Predictions of a model fitted to DFT:

Crystal	Space group	System	Functional	Result
BaZr<sub>2</sub>F<sub>10</sub>	C2/c	(010)-oriented surface, from the bulk band edges	ML-HSE06	electron affinity 2.13 eV
Y<sub>2</sub>ZrNi	P3m1	-	ML-r2SCAN	reflectance (650 nm) 53.6 %
NbAlIr	P6<sub>3</sub>/mmc	-	ML-r2SCAN	interband ε2 (2 eV) 28.5
Na2CaAlF7	Imma	-	ML-r2SCAN	strongest infrared line's intensity 421 km/mol
NiBi<sub>2</sub>O<sub>6</sub>	Pbam	-	ML-r2SCAN	hole mass (along c) 6.5 m_e
Os(0001) bonded to scheelite-structured LiYF<sub>4</sub>(101)	-	-	ML-r²SCAN+rVV10	spacing 2.17 Å
MgMn(CO<sub>3</sub>)<sub>2</sub>	R-3	-	ML-r2SCAN	predicted least direct gap with spin-orbit coupling 4.11 eV
Th2CaAl2Si2	Fmm2	-	ML-r2SCAN	net magnetic moment 0.000 μB per atom
Ca<sub>3</sub>Hf<sub>2</sub>Ta<sub>2</sub>N<sub>8</sub>	C2/m	-	ML-HSE06	density 8.34 g/cm³
GeV<sub>3</sub>OMo<sub>4</sub>	C2/c	-	ML-r²SCAN+rVV10	largest atomic moment 0.46 μB
K2Ge4O9	P63/m	-	ML-r2SCAN	vibrational free energy (50 K) 70.9 meV/atom
Pd3Co4P4	Pm	-	ML-r2SCAN	states at the Fermi level 0.322 per eV per atom
TlW2PTe10	Pc	-	ML-r²SCAN+rVV10 shifted to the HSE06 gap	efficiency of an ideal solar cell 0.5 μm thick by direct absorption 26.1 %
MgTeS<sub>4</sub>	P2/c	T = 300 K	ML-r2SCAN	lattice thermal conductivity (c) 3.7 W/(m K)
Rb2WI4F2	C2/m	-	ML-r²SCAN+U+rVV10	density 5.02 g/cm³
Nd<sub>2</sub>N	P-6m2	-	ML-r²SCAN+rVV10	absorption of a small sphere in water (400 to 700 nm) 25.6 μm²/μm³